Estimated by a model fitted to DFT

1. W5Si3(101) on Cr2O3(01-12): ML-estimated r²SCAN+rVV10 (remark: this method failed a lab check: work of separation) work of separation (WoS) 2.55 J m⁻²
2. Pd2Ge(10-10) on AgYTe2(100): ML-estimated r²SCAN+rVV10 (remark: this method failed a lab check: work of separation) work of separation (WoS) 1.33 J m⁻²
3. Mg(0001) on Nb-ended NbB2(0001) (aluminium diboride structure): ML-estimated r²SCAN+rVV10 (remark: this method has passed no lab check, and failed one on pairs that react) interfacial cleavage energy 3 J m⁻²
4. NbSe2(0001) on Au(111): ML-estimated r²SCAN+rVV10 work of separation (WoS) 0.96 J m⁻²
5. Pt2Si(112) on cubic GeTe(111): ML-estimated r²SCAN+rVV10 (remark: this method failed a lab check: work of separation) work of separation (WoS) 1.31 J m⁻²
6. P21/m PbTi3O7(101) on R-3m RbLaO2(0001): ML-estimated r²SCAN+rVV10 work of separation (WoS) 0.35 J m⁻²
7. Mg3Sb2(0001) on NaCl(100): ML-estimated r²SCAN+rVV10 work of separation (WoS) 0.47 J m⁻²
8. Mg(10-10) on Y2SiO5(11-1): ML-estimated r²SCAN+rVV10 (remark: this method failed a lab check: work of separation) work of separation (WoS) 0.91 J m⁻²